Formula & Symmetry & Case & Functional & Remark & Result \\
\hline
Ba9La2Ti12O36 & P3m1 & - & ML-DFT-r2SCAN & - & clamped-ion dielectric permittivity ε(∞) 5.47 \\
In3Bi5O8I4Cl4 & Cmm2 & - & ML-DFT-r2SCAN & - & r2SCAN high-frequency relative permittivity 5.36 \\
HfSe$_{2}$ (0001) [P$\bar{3}$m1] with a V$_{2}$O$_{5}$ (001) [P2$_{1}$/m] overlayer & - & - & ML-r²SCAN+rVV10 with HSE06 band edges & - & valence band discontinuity ΔE$_{v}$ (positive if higher in V$_{2}$O$_{5}$) -2.65 eV \\
glassy Se$_{0.66}$Ge$_{0.28}$S$_{0.06}$ & - & - & ML-r²SCAN with HSE06's shift & a learned potential made the glass; this method failed a lab check & predicted optical gap E$_{opt}$ from Tauc extrapolation 1.76 eV \\
Ti$_{3}$Br$_{7}$Cl & Cm, monoclinic & - & ML-r²SCAN+U+rVV10 & - & formation energy per atom -1.45 eV per atom \\
glassy aluminum boron oxide (B/(Al+B) = 0.13) & - & - & ML-DFT-r2SCAN & a learned potential made the glass & ε(0) 7.9 \\
1L-PdSe$_{2}$/Ru (0001) interface & - & - & ML-r²SCAN+rVV10 with HSE06 band edges & this method failed a lab check & φ$_{Bn}$ 1.07 eV \\
Mg$_{2}$Ga$_{4}$Si$_{5}$O$_{18}$ & Cccm, orthorhombic & Mg-on-Ga antisite defect ($\mathrm{Mg_{Ga}}$) & ML-r²SCAN with HSE06 band edges & further charges may be stable & (-/0) level relative to the valence band maximum 1.98 eV \\
Zr2Cu4NiPd13Au2 & P4/mmm & (100) surface & ML-DFT-r2SCAN & - & surface energy per unit area 1.70 J m-2 \\
Ca2YTaO6 & Cmm2 & W on Ta's site & ML-DFT-HSE06 & further charges may be stable & (-/0) level relative to the valence band maximum 4.47 eV \\
Rb$_{2}$BrF & I4cm, tetragonal & neutral Rb monovacancy ($\mathrm{V_{Rb}}$), Rb-rich & ML-DFT-r2SCAN & - & E$_{form}$ 5.08 eV \\
FrAcMnSe$_{3}$ & Cmcm, orthorhombic & - & ML-r²SCAN+rVV10 & - & conduction-band effective mass 1.63 mₑ \\